Calculated results with some random noise added

With approximate HSE06, we obtain for substitutional Hf on the Zr site with La at a site normally held by Zr as its nearest neighbour in monoclinic ZrO2 (P21/c) (remark: the host may rearrange around La_Zr(+2)) a Fermi-level-dependent binding energy at the host's own trapped hole's level of 0.17 eV.
With approximate HSE06, we obtain for zinc on the aluminum site next to the aluminum vacancy in alpha-Al2O3 (R-3c) (remark: Zn_Al–v_Al(+1) can rearrange into a lower defect; Zn_Al–v_Al(0) can rearrange into a lower defect; Zn_Al–v_Al can rearrange into a lower defect) a location of ε(+1/0) above the valence band edge of 0.85 eV.